Task: estimate the ML-r²SCAN result for the (001) surface of ScZr3Pb3Br2 [P21/m].
Answer: γ_surf 0.07 J/m2